Task: estimate the ML-DFT (r2SCAN) result for Be dissolved in Cu at 900 K.
Answer: GB segregation free energy -0.39 eV

Task: estimate the ML-DFT (r2SCAN) result for Ca in Al at 400 K.
Answer: GB segregation free energy -1.14 eV

Q: What does ML-DFT (r2SCAN) give for B in W at 700 K?
A: The GB segregation free energy is -3.41 eV.

Q: What does ML-DFT (r2SCAN) give for O dissolved in Al at 600 K?
A: The GB segregation free energy is -0.32 eV.

Q: What does ML-DFT (r2SCAN) give for Nb dissolved in Al at 400 K?
A: The GB segregation free energy is -0.39 eV.

Task: estimate the ML-DFT (r2SCAN) result for K in W at 750 K.
Answer: GB segregation free energy -2.70 eV

Q: What does ML-DFT (r2SCAN) give for C dissolved in Al at 450 K?
A: The GB segregation free energy is -0.51 eV.

Q: What does ML-DFT (r2SCAN) give for Ta dissolved in Al at 550 K?
A: The GB segregation free energy is -0.32 eV.